Properties predicted by machine learning for known or invented materials (not calculations):

We ran ML-r²SCAN+U and HSE06 on FeV(Ta2O7)2 [P1] and found that its strongest infrared line's intensity is 4480 km/mol. When OsNi<sub>2</sub>Na<sub>3</sub>O<sub>6</sub> [C2/m, monoclinic] is calculated with ML-r²SCAN+U and HSE06, the strongest infrared line's intensity is 1874 km/mol. We ran ML-r²SCAN+U and HSE06 on Dy<sub>2</sub>MoO<sub>6</sub> [P-31m, trigonal] and found that its strongest infrared line's intensity is 3581 km/mol. We ran ML-r²SCAN+rVV10 and PBEsol on Rb3Ce2ScSe3S3 [Cm] and found that its strongest infrared line's intensity is 912 km/mol. We ran ML-r²SCAN and HSE06 on double perovskite RuErBa<sub>2</sub>O<sub>6</sub> and found that its strongest infrared line's intensity is 6066 km/mol. When SmAl7Sb7N [Cm] is calculated with ML-r²SCAN+rVV10 and r²SCAN, the strongest infrared line's intensity is 1543 km/mol. When LaTeO<sub>4</sub>F [C2/m, monoclinic] is calculated with ML-DFT (r2SCAN), the strongest infrared line's intensity is 815 km/mol. When BaAl4S7 [Pmn21] is calculated with ML-r²SCAN+rVV10 and r²SCAN, the strongest infrared line's intensity is 801 km/mol. When AgSb(SO4)2 [R-3] is calculated with ML-r²SCAN+U and HSE06, the strongest infrared line's intensity is 5341 km/mol. When VAuAg<sub>2</sub>Se<sub>4</sub> [P-42m, tetragonal] is calculated with ML-r²SCAN+rVV10 and r²SCAN, the strongest infrared line's intensity is 138 km/mol. When BaCaZnP<sub>2</sub>O<sub>8</sub> [P-1, triclinic] is calculated with ML-r²SCAN+U and HSE06, the strongest infrared line's intensity is 1122 km/mol. When Ba<sub>2</sub>SiTe<sub>2</sub>Se<sub>2</sub> [P2<sub>1</sub>/m, monoclinic] is calculated with ML-r²SCAN+rVV10 and r²SCAN, the strongest infrared line's intensity is 314 km/mol. We ran ML-DFT (r2SCAN) on zinc zirconate (ZnZrO<sub>3</sub>) [R-3c, rhombohedral] and found that its strongest infrared line's intensity is 2032 km/mol. When SnGe<sub>7</sub>P<sub>16</sub>S<sub>48</sub> [P-1, triclinic] is calculated with ML-r²SCAN+rVV10 and r²SCAN, the strongest infrared line's intensity is 1690 km/mol. We ran ML-r²SCAN+U and HSE06 on Mn3OI5 [C2/m] and found that its strongest infrared line's intensity is 889 km/mol. We ran ML-r²SCAN+rVV10 and r²SCAN on antifluorite sodium oxide and found that its strongest infrared line's intensity is 751 km/mol. We ran ML-DFT (r2SCAN) on KAg2GaO3 [Pnma] and found that its strongest infrared line's intensity is 560 km/mol. We ran ML-r²SCAN and HSE06 on Cr<sub>2</sub>SrS<sub>4</sub> [Pmmn, orthorhombic] and found that its strongest infrared line's intensity is 594 km/mol. When CaBaAs<sub>2</sub>O<sub>7</sub> [P2<sub>1</sub>/c, monoclinic] is calculated with ML-r²SCAN and HSE06, the strongest infrared line's intensity is 640 km/mol. We ran ML-DFT (r2SCAN) on beryllium silicon nitride (BeSiN<sub>2</sub>) [Pna2<sub>1</sub>, orthorhombic] and found that its strongest infrared line's intensity is 837 km/mol. We ran ML-DFT (r2SCAN) on ZnTiB<sub>2</sub>O<sub>6</sub> [P2<sub>1</sub>/c, monoclinic] and found that its strongest infrared line's intensity is 3195 km/mol. When MgCoRbH<sub>6</sub> [P-31c, trigonal] is calculated with ML-r²SCAN and HSE06, the strongest infrared line's intensity is 2892 km/mol. We ran ML-DFT (r2SCAN) on RbAl<sub>3</sub>S<sub>2</sub>O<sub>14</sub>H<sub>6</sub> [R-3m, rhombohedral] and found that its strongest infrared line's intensity is 3843 km/mol. We ran ML-DFT (r2SCAN) on SrZn(WO3)2 [C2/c] and found that its strongest infrared line's intensity is 1529 km/mol.